Machine-learned estimates follow: all values approximate what the named method would give, and none is a calculation or measurement. Some random noise has been added.

The ML-predicted HSE functional places the binding energy (positive if they attract) (between neutral defects) for copper in an interstitial position complexed with scandium in an interstitial position in diamond cubic Si at 0.8 eV.
For substitutional H on the Ge site complexed with an O interstitial in zinc-blende Si<sub>0.5</sub>Ge<sub>0.5</sub> (an ordered alloy), we find the ML-predicted HSE binding energy of the complex (positive means attraction) for neutral pair from neutral constituents to be about 2.8 eV.
Question: For a vacancy of Se next to Ti on Zn's site in zinc-blende ZnSe (F-43m), what is the binding energy (positive if they attract) (between neutral defects) in ML-predicted HSE? Answer: about 0.8 eV.
ML-predicted r²SCAN predicts the segregation energy for an interface between RuO$_2$ and Si(100) containing the In_Si substitutional defect (remark: an idealized interface) to be -1.95 eV.
Estimated segregation energy (best interface site versus semiconductor bulk, negative values favour pile-up) for HfO$_2$ on Ge(100) with the F_i defect at the interface (remark: an idealized interface; a learned potential made the glass) (ML-predicted r²SCAN): about -1.26 eV.
For a system consisting of a cadmium–tellurium divacancy (V_Cd–V_Te) in cadmium telluride, the ML-predicted HSE binding energy (positive if they attract) (between neutral defects) is about 2.43 eV.
Here the binding energy of the complex (isolated defects minus complex) for neutral pair from neutral constituents for Bi on Si's site next to vanadium on Si's site in diamond cubic Si (Fd-3m) is given by ML-predicted HSE as 1.1 eV.
We report the ML-predicted r²SCAN best-site segregation energy (interface minus semiconductor interior) for substitutional boron in the interfacial region of Al$_2$Mg$_2$O$_5$/Si(100) (remark: an idealized interface; a learned potential made the glass) as -0.8 eV.
In this work, the work of separation for Mo(110) on Y$_2$O$_3$(110) with 7.6e14 nitrogen atoms per square centimetre between them (remark: this method failed a lab check: a work of adhesion's change between two substrates) at the ML-predicted r2SCAN+rVV10 level is 1.3 J/m^2.
System: a platinum–antimony defect pair (Pt_Si–Sb_Si) in zincblende GeSi (F-43m, #216, an ordered alloy); functional: ML-predicted HSE; pairing energy for neutral pair from neutral constituents (energy cost of separating the pair): 1.12 eV.
Using ML-predicted HSE, we find that the binding energy Eb (neutral pair from neutral constituents, isolated defects minus complex) for the complex formed by an interstitial vanadium atom and Te-site S in zinc blende ZnTe is 0.5 eV.
With ML-predicted HSE, the pair binding energy (positive = bound) for neutral defects for a complex of a substitutional Bi impurity and a substitutional S impurity (BiSi–SSi) in silicon-I is 0.6 eV.
Estimated E$_{bind}$ (neutral defects, positive means attraction) for the $\mathrm{Sr_{W}}$–$\mathrm{Cr_{i}}$ complex in 2H-tungsten diselenide (ML-predicted HSE): 1.2 eV.
